Estimates, from a fitted model

ML-estimated high-frequency dielectric constant
CdZnSi2Sb4, 13.2
AgNaICl, 3.58
ZnI, 4.97
GeC, 7.3
Zn2GeS4, 5.4
MgGd2O4 (I4/mmm, No. 139), 4.15
InCs3Sb2, 7.0
RbScTe2O8, 3.20
HgCr1.6Al0.4S4, 8.2
BiOsS, 18.8
MgS4SnTl2, 6.7
HfPRhO6, 4.07
YTbO3, 3.87
Zn3SbCl3, 4.80
BiAg3I3Br3, 5.9
Mg0.67Cu0.33O, 4.47
As7.7F0.3S8.1, 6.8
La9Al4CoPO19, 3.84
Mo3Ca2O8, 5.3
SnZn2GeAs4, 12.3
InLaCaO4, 4.05
Pm2S3, 7.3
GaS3, 5.5
Yb0.2Tm0.8I3, 4.25